Estimates for ideal, clean interfaces

Compound; Theory; Remark; Result
TmAu (100) (Pm-3m)/CdTe (110) (F-43m) interface; ML-r2SCAN+rVV10; this method failed a lab check: work of separation; ideal work of separation (W_sep) 1.64 J/m²
TmIn3 (110) (Pm-3m)/IrSb3 (110) (Im-3) interface; ML-r2SCAN+rVV10; this method failed a lab check: work of separation; ideal work of separation (W_sep) 2.13 J/m²
LiAlO2 (100)–Bi (0001) interface; ML-r2SCAN+rVV10; this method failed a lab check: a work of adhesion's change between two substrates; separation work 0.26 J/m²
K2PdCl6 (100) (Fm-3m)/PbF4 (001) (I4/mmm) interface; ML-r2SCAN+rVV10; -; ideal work of separation (W_sep) 0.23 J/m²